Estimates, from a fitted model

# ML-estimated static dielectric constant; ML-estimated shear modulus [gigapascals]; ML-estimated fusion temperature [kelvin]
AgTa0.51Nb0.49O3 (silver tantalum niobium oxide), 410 69 1618
La2SeO6, 14 45.4 1877
LaV2BiO8, 23 35.5 1465
Sr1.85Ca0.15CoSi2O7, 9 42.6 1773
ZnBi0.98Pb0.02SeO, 59 25.8 1134
MoCl4, 5.4 9.4 557
K4Mg2Pd3I3Cl11, 6.4 8.2 690
ordered BaTi0.5Hf0.5O3, 60 106 2557
BaGe2O6Pb, 15 34.3 1381
W2K2PrLiO9, 19 38.6 1375
AgTa0.1Nb0.9O3, 200 61 1431
SrCa4Ta4O15 (strontium calcium tantalum oxide), 37 77 1998
LiLaHfSe4 (lithium lanthanum hafnium selenide), 22 24.5 1515
KTa0.2Nb0.8O3 (potassium tantalum niobium oxide), 160 61 1590
Al2Sc2ZnF14 (aluminum scandium zinc fluoride), 6.0 48.3 1232
BiZnO3 (bismuth zinc oxide), 28 41.5 1219
PrFe2O4 (praseodymium iron oxide) (R-3m, no. 166), 22 51 1775
Li2CeVCu4O7, 14 39.4 1428
Ce0.05La0.95I3 (cerium lanthanum iodide), 11 11.9 1047
MgTi4Cu3O12 (magnesium titanium copper oxide), 110 99 1790
CsNdTa2S7 (cesium neodymium tantalum sulfide) (Pmc2_1, no. 26), 30 21.5 1467
Sn4Nb4Ca9Te12S8, 24 24.1 1376
Tl4NaC2BrO9, 17 16.9 939
H7PSeF2O5, 5.7 9.4 400